# Properties predicted by machine learning (not calculations)

Ba1 Cu1 Er1 S3 (#63), at T = 300 K by ML-DFT-r2SCAN -> median group velocity of heat-carrying phonons 2.08 km/s
Tb3ONSe2 (C2/m), at 300 K by ML-r²SCAN+U -> median group velocity of heat-carrying phonons 2.06 km/s
Ga2 O1 Te3 Zn1 (#1), at T = 300 K by ML-DFT-r2SCAN -> median group velocity of heat-carrying phonons 1.84 km/s
CaCd3Se4 (Cm), at 300 K by ML-DFT-r2SCAN -> median group velocity of heat-carrying phonons 1.46 km/s
Mn1 O3 Pt1 (#148), at T = 300 K by ML-r²SCAN+U -> median group velocity of heat-carrying phonons 2.81 km/s
Ba1 Ge1 O6 S1 (#14), at T = 300 K by ML-DFT-r2SCAN -> median group velocity of heat-carrying phonons 2.22 km/s
Sb1 Se3 Si1 (#148), at T = 300 K by ML-r²SCAN+rVV10 -> median group velocity of heat-carrying phonons 1.83 km/s
Ca5Te4P6S16 (R3m), at 300 K by ML-r²SCAN+rVV10 -> median group velocity of heat-carrying phonons 1.64 km/s
F9 Fe2 K3 (#194), at T = 300 K by ML-r²SCAN+U -> median group velocity of heat-carrying phonons 2.05 km/s
Be1 Mo1 N2 (#194), at T = 300 K by ML-DFT-r2SCAN -> median group velocity of heat-carrying phonons 5.12 km/s
Cr1 O6 Sb1 Sn1 (#102), at T = 300 K by ML-r²SCAN+U -> median group velocity of heat-carrying phonons 3.96 km/s
InAu3O6 (C2/m), at 300 K by ML-r²SCAN+U -> median group velocity of heat-carrying phonons 2.55 km/s
Ag2 Hg1 S4 Si1 (#121), at T = 300 K by ML-r²SCAN+rVV10 -> median group velocity of heat-carrying phonons 1.37 km/s
ZnCN2 (R-3m), at 300 K by ML-DFT-r2SCAN -> median group velocity of heat-carrying phonons 3.91 km/s
O7 Tb2 V2 (#227), at T = 300 K by ML-r²SCAN+U -> median group velocity of heat-carrying phonons 2.94 km/s
Cd1 Mg1 P4 Si2 (#82), at T = 300 K by ML-DFT-r2SCAN -> median group velocity of heat-carrying phonons 3.23 km/s